Task: estimate the ML-r2SCAN with HSE06 band edges result for interstitial Ru (Ru_i) in Ti7RuO16 (P1, no. 1) (growth conditions most conducive to defect formation) (remark: further charges may be stable).
Answer: E_form (EF at midgap) 1.8 eV

Q: What does an ML model of the study of a defect (r2SCAN+rVV10, against HSE06's band edges) give for Ga on Cd's site in Cd3ZnTe4 (I-42m) (remark: further charges may be stable)?
A: The E_f(defect) at EF = (EV + EC)/2 for the most favorable chemical potentials is 0.2 eV.